Estimated by a model fitted to DFT

cubic MgAu(111) on top of cubic CdTe(111)A | estimated r2SCAN+rVV10 (remark: this method failed a lab check: work of separation) | separation work 1.07 J m⁻²
rock-salt MgO(100) on top of rock-salt CdO(100) | estimated r2SCAN+rVV10 | separation work 0.81 J m⁻²
cubic VH$_{2}$(110) on top of monoclinic Ga$_{2}$O$_{3}$(100) | estimated r2SCAN+rVV10 (remark: this method failed a lab check: work of separation) | separation work 1.43 J m⁻²
rhombohedral RbDyO$_{2}$(0001) on top of trigonal MgI$_{2}$(0001) | estimated r2SCAN+rVV10 | separation work 0.17 J m⁻²
Ce(111) deposited on orthorhombic perovskite-structured CaTiO$_{3}$(001) | estimated r2SCAN+rVV10 (remark: this method failed a lab check: a work of adhesion's change between two substrates) | ideal work of separation (W$_{sep}$) 1.79 J m⁻²
hexagonal Ru$_{2}$B$_{3}$(10$\bar{1}$0) on top of tetragonal GeO$_{2}$(100) | estimated r2SCAN+rVV10 (remark: this method failed a lab check: work of separation) | separation work 1.68 J m⁻²
rock-salt ThSe(100) on top of delafossite PtCoO$_{2}$(01$\bar{1}$2) | estimated r2SCAN+rVV10 | separation work 3.21 J m⁻²
Cu$_{3}$Au(111) deposited on TiO2-terminated cubic perovskite-structured SrTiO$_{3}$(001) | estimated r2SCAN+rVV10 (remark: this method failed a lab check: a work of adhesion's change between two substrates) | ideal work of separation (W$_{sep}$) 1.11 J m⁻²
pyrochlore Bi$_{2}$Ir$_{2}$O$_{7}$(110) on top of cubic NiMnSb(110) | estimated r2SCAN+rVV10 | separation work 2.92 J m⁻²
hexagonal K$_{3}$P(10$\bar{1}$0) on top of orthorhombic RuP$_{2}$(010) | estimated r2SCAN+rVV10 | separation work 0.75 J m⁻²
orthorhombic Y$_{3}$Ge$_{4}$(001) on top of orthorhombic InGaN$_{2}$(010) [wurtzite (10-10)] | estimated r2SCAN+rVV10 (remark: this method failed a lab check: work of separation) | separation work 2.76 J m⁻²
B2 ErMg(111) on top of cubic LaMg$_{2}$(100) | estimated r2SCAN+rVV10 | separation work 1.98 J m⁻²
P63/mmc Ti(10-10) on R-3c AlF3(10-14) | estimated r2SCAN+rVV10 (remark: this method failed a lab check: work of separation) | separation work 1.56 J m⁻²
Pnma Ni2Si(101) on Im-3m Cr(100) | estimated r2SCAN+rVV10 | separation work 3.76 J m⁻²
hexagonal Ta$_{4}$AlC$_{3}$(0001) on top of rhombohedral Bi$_{2}$Te$_{3}$(0001) | estimated r2SCAN+rVV10 (remark: this method failed a lab check: work of separation) | separation work 2.1 J m⁻²
cubic YIr$_{2}$(110) on top of trigonal MgBe$_{2}$N$_{2}$(0001) | estimated r2SCAN+rVV10 (remark: this method failed a lab check: work of separation) | separation work 2 J m⁻²
Amm2 BaTiO3(100) on Pnma BaH2(001) | estimated r2SCAN+rVV10 | separation work 1.47 J m⁻²
Y(0001) on ZrO2(210) (polar orthorhombic hafnia structure) | estimated r2SCAN+rVV10 (remark: this method failed a lab check: a work of adhesion's change between two substrates) | ideal work of separation (W$_{sep}$) 2.29 J m⁻²
monoclinic NbAs$_{2}$(20$\bar{1}$) on top of cubic Fe(110) | estimated r2SCAN+rVV10 | separation work 3.39 J m⁻²
antiperovskite Ti$_{3}$InN(111) on top of trigonal GaAsO$_{4}$(0001) | estimated r2SCAN+rVV10 (remark: this method failed a lab check: work of separation) | separation work 3.56 J m⁻²
hcp Os(0001) on top of cubic Ar(111) | estimated r2SCAN+rVV10 (remark: this method failed a lab check: work of separation) | separation work 0.17 J m⁻²
Cu$_{3}$Au(111) deposited on scheelite-structured BaWO$_{4}$(101) | estimated r2SCAN+rVV10 (remark: this method failed a lab check: a work of adhesion's change between two substrates) | ideal work of separation (W$_{sep}$) 0.52 J m⁻²
cubic LaSe(100) on top of Heusler Co$_{2}$FeSi(110) | estimated r2SCAN+rVV10 | separation work 1.92 J m⁻²
orthorhombic Nb$_{2}$B$_{3}$(111) on top of cubic TiC(100) | estimated r2SCAN+rVV10 | separation work 3.01 J m⁻²
Sr(001) deposited on orthorhombic perovskite-structured YAlO$_{3}$(100) | estimated r2SCAN+rVV10 (remark: this method failed a lab check: a work of adhesion's change between two substrates) | ideal work of separation (W$_{sep}$) 0.89 J m⁻²
C15 LuIr$_{2}$(111) on top of orthorhombic SrCO$_{3}$(001) | estimated r2SCAN+rVV10 (remark: this method failed a lab check: work of separation) | separation work 1.39 J m⁻²
orthorhombic Y$_{4}$C$_{5}$(010) on top of cubic RuAl(100) | estimated r2SCAN+rVV10 | separation work 4.25 J m⁻²
Fm-3m Ca(100) on P63/mmc Er(10-10) | estimated r2SCAN+rVV10 | separation work 1.4 J m⁻²
P63/mmc Tc(10-11) on I23 Bi12GeO20(110) | estimated r2SCAN+rVV10 (remark: this method failed a lab check: work of separation) | separation work 2.43 J m⁻²
tetragonal SrGa$_{4}$(101) on top of cubic Cs$_{2}$TeCl$_{6}$(110) | estimated r2SCAN+rVV10 (remark: this method failed a lab check: work of separation) | separation work 1.21 J m⁻²
CoAl(110) deposited on HfO$_{2}$($\bar{1}$11) (baddeleyite type) | estimated r2SCAN+rVV10 (remark: this method failed a lab check: a work of adhesion's change between two substrates) | ideal work of separation (W$_{sep}$) 1.25 J m⁻²
cubic PtAl(111) on top of cubic PtSn$_{2}$(111) | estimated r2SCAN+rVV10 | separation work 2.32 J m⁻²